# Surrogate-model predictions for known or invented materials

1. BaCaCdSb2 [Cmc2_1]: ML-r²SCAN+rVV10 (remark: without LO-TO splitting) highest-frequency Γ mode without LO–TO splitting 211 cm^-1
2. amorphous Pb0.8Si0.2O2 on GaAs: ML-r²SCAN with hybrid band edges (remark: a learned potential made the glass; this method failed a lab check) conduction band offset (CBO, the insulator minus the semiconductor) 0.54 eV
3. P213 RuSi(110) on I41/a SrMoO4(001): ML-r²SCAN+rVV10 with HSE06 band edges valence-band edge of the film above that of the substrate 4.10 eV
4. Ga6Mg2Ru [P-3m1], Ga_Ru + Ru_Ga antisite pair, charge: 0: ML-DFT (r2SCAN) energy cost of swapping two nearby atoms 1.02 eV